Estimates, from a fitted model

# ML-estimated work function [eV]; ML-estimated linear thermal expansion coefficient [10⁻⁶/K]; ML-estimated hardness [GPa]
C2/m CrSbS₄ 4.8 11.2 2.7
Ni₀.₇₅Co₂.₂₅Se₂ 4.9 15.0 3.3
Ce₀.₉₅La₀.₀₅B₆.₂ 2.6 5.9 31
Si4H4BrF 4.6 21.7 2.1
TaSe₁.₈₈Te₀.₁₂ 5.4 11.3 2.8
Li₂CdSn 3.6 29.3 1.6
Sn0.02Si0.98 4.9 2.8 9
Sb₁.₀₁P₀.₉₉ 4.6 10.2 2.4
Er0.24La0.76B5.86 2.9 5.9 23
Sb₀.₀₁P₀.₉₉ 4.3 8.8 3.9
Cs₂SeI₆ 5.0 45.2 0.66
Pb₂P₂Se₅ 5.0 16.0 0.9
Ag₀.₀₁Bi₁.₆Zn₀.₄Se₃ 5.4 14.3 1.2
I4/mmm CsRu2As2 1.9 17.8 4.0
LuNi 3.3 13.6 3.2
Cd₀.₃Zn₀.₇Se 5.0 7.1 1.3
AlB₃ 4.7 8.7 19
BiSbTeS₂ 5.3 15.1 0.9
Ni₀.₉₄Rh₀.₀₆ 5.0 12.7 1.5
CoEu 2.8 20.9 1.4
Cs₁₁GeP₅ 2.2 33.7 1.1
Cu₂Zr 4.2 12.0 4.8
IrMn₂ 4.5 11.4 6.2
BrCCl₃ 5.3 36.9 0.67